Rough figures, taken from calculations and perturbed at random.

Approximate HSE06 | the vacancy–N complex (v_O–N_O) in ordered Hf₀.₅Zr₀.₅O₂ (Pc, an ordered alloy) (remark: a level of N_O–v_O may be missing) | (0/-1) charge transition level below the CBM | about 1.31 eV
Q: What is the approximate HSE06 (0/-1) charge transition level above the VBM for the Si–Al complex (Si_C–Al_C) in diamond (C)? A: 3.54 eV.
For the energy on the In site in the third InP atomic layer relative to the main interface site of Al- or In-site Be at the In₀.₅Al₀.₅As-on-InP(001) interface (1.43×10¹⁴ per cm²), approximate r2SCAN yields 0.0 eV.
The three-dimensional diffusion barrier (upper limit) obtained with approximate r2SCAN for the Be–vacancy pair moving on the Al sublattice in θ-Al₂O₃ (-4 charge state) (remark: The guest and the vacancy have formal charges of one sign, so they may repel, and be kept together only by the definition) is about 3.48 eV.
[approximate HSE06] The (0/-1) charge transition level above the VBM for the Zn–Li complex (Zn_Ga–Li_Ga) in β-Ga₂O₃ (C2/m) is about 1.72 eV.
With approximate HSE06, the interfacial segregation energy relative to bulk In₀.₅Al₀.₅As for Al- or In-site Ge at the In₀.₅Al₀.₅As-on-InP(001) interface (1.43×10¹⁴ per cm²) is about 0.10 eV.
